Estimates, from a fitted model

# ML-estimated band gap energy [electron volts]; ML-estimated compression modulus [gigapascals]; ML-estimated mean atomic volume [Å³ per atom]; ML-estimated room-temperature thermal conductivity [W/(cm K)]
CsInSn1.9Ge0.1S6: 2.54 23.0 27.7 0.008
Ga2Ir4SrGe4: 0.30 155 17.61 0.028
Eu0.95Ba0.05O: 1.15 106 17.35 0.022
WOSe: 1.40 79 15.98 0.20
SrS0.2O0.8: 4.31 77 19.38 0.048
NaAlSi1.92Ge0.08O6: 7.88 135 10.06 0.057
CuGa0.36Cr0.64O2: 2.93 165 10.98 0.039
BeGeP2: 1.83 93 17.40 0.56